Estimated by a model fitted to DFT

Compound	Functional	Work of interfacial separation [J m-2]
P6/mmm ScB2(0001) on Pm-3m PrMg(100)	ML-r²SCAN+rVV10	4.03